# Neural-network predictions for materials that may not exist (not simulated directly)

ML-DFT (r2SCAN) run on hexagonal CaO9P3Tl (P-6c2, No. 188) (remark: without LO-TO splitting) finished: highest zone-center phonon frequency = 1304 cm⁻¹
ML-hybrid DFT (HSE06) run on monoclinic CrO4Te (C2, No. 5) (remark: without LO-TO splitting) finished: highest zone-center phonon frequency = 773 cm⁻¹
ML-DFT (r2SCAN) run on tetragonal Bi2F2OPb2Pt2 (I4/mmm, No. 139) (remark: without LO-TO splitting) finished: highest zone-center phonon frequency = 379 cm⁻¹
ML-r2SCANh run on triclinic P2SZr2 (P-1, No. 2) (remark: without LO-TO splitting) finished: highest zone-center phonon frequency = 396 cm⁻¹
ML-DFT (r2SCAN) run on orthorhombic CaF3I11K3Na3Sr3 (Pnma, No. 62) (remark: without LO-TO splitting) finished: highest zone-center phonon frequency = 327 cm⁻¹
ML-DFT (r2SCAN) run on monoclinic Ge2Pt5 (C2/c, No. 15) (remark: without LO-TO splitting) finished: highest zone-center phonon frequency = 242 cm⁻¹
ML-r2SCAN+rVV10 run on alpha-Li2O5Te2 (remark: without LO-TO splitting) finished: highest zone-center phonon frequency = 782 cm⁻¹
ML-DFT (r2SCAN) run on tetragonal AgLiPa2S6 (P4, No. 75) (remark: without LO-TO splitting) finished: highest zone-center phonon frequency = 374 cm⁻¹
ML-PBEsol+U run on orthorhombic Ba3Cu2O5 (Immm, No. 71) (remark: without LO-TO splitting) finished: highest zone-center phonon frequency = 481 cm⁻¹
ML-DFT (r2SCAN) run on cubic BiF6Fr2K (Fm-3m, No. 225) (remark: without LO-TO splitting) finished: highest zone-center phonon frequency = 436 cm⁻¹
ML-r2SCAN+rVV10 run on Rb6CaMg4Se8 (I4/m) (remark: without LO-TO splitting) finished: highest zone-center phonon frequency = 343 cm⁻¹
ML-DFT (r2SCAN) run on Co4Al2O9 (P-3c1) (remark: without LO-TO splitting) finished: highest zone-center phonon frequency = 756 cm⁻¹
ML-DFT (r2SCAN) run on triclinic KP3 (P1, No. 1) (remark: without LO-TO splitting) finished: highest zone-center phonon frequency = 510 cm⁻¹
ML-r2SCAN+U run on triclinic Fe4Mn5O12 (P-1, No. 2) (remark: without LO-TO splitting) finished: highest zone-center phonon frequency = 627 cm⁻¹
ML-r2SCAN+rVV10 run on monoclinic C7H7CaNO6 (C2/c, No. 15) (remark: without LO-TO splitting) finished: highest zone-center phonon frequency = 3494 cm⁻¹
ML-DFT (r2SCAN) run on orthorhombic B2BaO4 (Cmcm, No. 63) (remark: without LO-TO splitting) finished: highest zone-center phonon frequency = 1462 cm⁻¹
ML-DFT (r2SCAN) run on rhombohedral AgGeScSe3 (R3m, No. 160) (remark: without LO-TO splitting) finished: highest zone-center phonon frequency = 264 cm⁻¹
ML-DFT (r2SCAN) run on orthorhombic CaGe2 (Cmcm, No. 63) (remark: without LO-TO splitting) finished: highest zone-center phonon frequency = 246 cm⁻¹
ML-r2SCAN+rVV10 run on orthorhombic CsInTe2 (Fmm2, No. 42) (remark: without LO-TO splitting) finished: highest zone-center phonon frequency = 186 cm⁻¹
ML-DFT (r2SCAN) run on Bi6O8Te (R-3) (remark: without LO-TO splitting) finished: highest zone-center phonon frequency = 586 cm⁻¹
ML-DFT (r2SCAN) run on Ca2Sn7O16 (R-3) (remark: without LO-TO splitting) finished: highest zone-center phonon frequency = 719 cm⁻¹
ML-r2SCAN+U run on monoclinic Ni(NH3)2C2O4 (C2/c, No. 15) (remark: without LO-TO splitting) finished: highest zone-center phonon frequency = 3492 cm⁻¹
ML-r2SCAN+U run on triclinic CrF10MnSr3 (P-1, No. 2) (remark: without LO-TO splitting) finished: highest zone-center phonon frequency = 528 cm⁻¹
ML-HSEsol run on InGaS2 (Ibam) (remark: without LO-TO splitting) finished: highest zone-center phonon frequency = 375 cm⁻¹